Surrogate-model predictions

Q: What does ML-r2SCAN+rVV10 give for the Pm-3m MgAg(111)/Fm-3m NaCl(100) interface (remark: this method failed a lab check: work of separation)?
A: The W<sub>sep</sub> is 0.41 J/m2.

Task: estimate the ML-r2SCAN+rVV10 result for the Fd-3m LuRh<sub>2</sub>(110)/Cmcm V<sub>2</sub>B<sub>3</sub>(010) interface.
Answer: W<sub>sep</sub> 4.65 J/m2

Q: What does ML-r2SCAN+rVV10 give for the P4<sub>2</sub>/mnm MoO<sub>2</sub>(100)/Pnma GeSe(100) interface (remark: this method failed a lab check: work of separation)?
A: The W<sub>sep</sub> is 0.36 J/m2.

Task: estimate the ML-r2SCAN+rVV10 result for the P6<sub>3</sub>/mmc CuS(0001)/Fm-3m Pt(110) interface.
Answer: W<sub>sep</sub> 2.45 J/m2